Estimated by a model fitted to DFT

surrogate r²SCAN+rVV10 gives C2/m Hf₂Te(001)/Fm3̄m Ir(110) a work of separation per unit area of 3.38 J m-2. surrogate r²SCAN+rVV10 gives P63/mmc C(0001) on P63/mmc PtSb(10-11) a work of separation per unit area of 0.43 J m-2. surrogate r²SCAN+rVV10 predicts that P6₄22 TaSi₂(0001)/I4/mcm Co₂B(110) has a work of separation per unit area of 4.89 J m-2. surrogate r²SCAN+rVV10 predicts that P6̄2m CaP(101̄0)/P4₂/mnm MnF₂(101) has a work of separation per unit area of 1.46 J m-2. surrogate r²SCAN+rVV10 gives P4/mmm CoPt(101) on P-3m1 Ge2As2Te5(0001) (remark: this method failed a lab check: work of separation) a work of separation per unit area of 1.41 J m-2. surrogate r²SCAN+rVV10 gives Pnma SrRuO₃(100)/Pnma YScO₃(100) (remark: this method failed a lab check: work of separation) a work of separation per unit area of 3.3 J m-2. surrogate r²SCAN+rVV10 gives P6₃/mmc Zn(0001)/P2₁/c Ag₂SiS₃(101̄) (remark: this method failed a lab check: work of separation) a work of separation per unit area of 0.55 J m-2. surrogate r²SCAN+rVV10 predicts that Pm-3m LaCd(100) on Pnma SrNbO3(010) has a work of separation per unit area of 3.06 J m-2. surrogate r²SCAN+rVV10 gives Fd3̄m NdPt₂(100)/P6₃/mmc Tm(101̄0) a work of separation per unit area of 3.76 J m-2. surrogate r²SCAN+rVV10 gives F4̄3m GaP(110)/I4₁/a BaMoO₄(001) a work of separation per unit area of 0.47 J m-2. surrogate r²SCAN+rVV10 gives Pnma Ca2Ge(001) on Ama2 Sr2SnS4(010) a work of separation per unit area of 1.31 J m-2. surrogate r²SCAN+rVV10 gives Pm3̄m TaIr₃(110)/P2₁/c LaTaO₄(001) (remark: this method failed a lab check: work of separation) a work of separation per unit area of 2.21 J m-2. surrogate r²SCAN+rVV10 predicts that I4/mcm Hf₂Ge(211)/Pnma Co₂Si(001) has a work of separation per unit area of 3.9 J m-2. surrogate r²SCAN+rVV10 gives P6/mmm YSi₂(101̄0)/Pm3̄m VRh₃(110) a work of separation per unit area of 4.67 J m-2. surrogate r²SCAN+rVV10 predicts that Cmcm HfSi₂(001)/Fdd2 Sr₃As₄(010) (remark: this method failed a lab check: work of separation) has a work of separation per unit area of 1.2 J m-2. surrogate r²SCAN+rVV10 gives P6/mmm HfB₂(101̄1)/P4₂/mnm RuO₂(110) a work of separation per unit area of 3.07 J m-2. surrogate r²SCAN+rVV10 predicts that Fm-3m Ag(100) on P-3m1 Sc2C(01-11) has a work of separation per unit area of 1.88 J m-2. surrogate r²SCAN+rVV10 gives P3̄m1 CaMg₂Bi₂(0001)/Imm2 SrSi₆N₈(010) a work of separation per unit area of 1.23 J m-2. surrogate r²SCAN+rVV10 predicts that P6/mmm YCo₅(101̄0)/I4/mcm Hf₂Si(211) has a work of separation per unit area of 4.58 J m-2. surrogate r²SCAN+rVV10 gives I4/mmm Gd₂BiO₂(101)/P2₁/m HfS₃(001) (remark: this method failed a lab check: work of separation) a work of separation per unit area of 1.02 J m-2. surrogate r²SCAN+rVV10 gives Pm-3m SrMnO3(111) on R-3m MgB9N(0001) a work of separation per unit area of 3.13 J m-2. surrogate r²SCAN+rVV10 gives a CoAl(110)/CdF₂(111) stack (remark: this method failed a lab check: a work of adhesion's change between two substrates) an interface separation energy of 1.06 J m-2. surrogate r²SCAN+rVV10 gives P6̄2m CaAgAs(101̄0)/R3̄m Cs₂O(0001) a work of separation per unit area of 0.47 J m-2. surrogate r²SCAN+rVV10 gives I4̄ Zr₃Te(100)/Pm3̄n Mo₃Ga(100) a work of separation per unit area of 3.84 J m-2. surrogate r²SCAN+rVV10 gives Pm3̄m PrB₆(111)/Fm3̄m Na₂O(111) (remark: this method failed a lab check: work of separation) a work of separation per unit area of 0.69 J m-2. surrogate r²SCAN+rVV10 predicts that I4/mmm TiGa₃(001)/Fm3̄m RbF(100) (remark: this method failed a lab check: work of separation) has a work of separation per unit area of 0.45 J m-2. surrogate r²SCAN+rVV10 gives I4/mmm In(001)/R3̄c InF₃(011̄2) (remark: this method failed a lab check: work of separation) a work of separation per unit area of 0.85 J m-2. surrogate r²SCAN+rVV10 predicts that P3₁21 GeO₂(101̄1)/P4̄3m Cu₃VSe₄(110) has a work of separation per unit area of 0.74 J m-2. surrogate r²SCAN+rVV10 gives I4/mcm CuAl₂(110)/Pbcn MgNb₂O₆(100) (remark: this method failed a lab check: work of separation) a work of separation per unit area of 1.21 J m-2. surrogate r²SCAN+rVV10 gives I41/amd Sn(110) on Cmcm ScGe(010) a work of separation per unit area of 1.44 J m-2. surrogate r²SCAN+rVV10 gives Fm3̄m HgF₂(100)/R3̄m NaHoS₂(101̄4) a work of separation per unit area of 1.49 J m-2. surrogate r²SCAN+rVV10 predicts that Pm3̄m VRh₃(100)/P6/mmm TaB₂(0001) has a work of separation per unit area of 6.06 J m-2.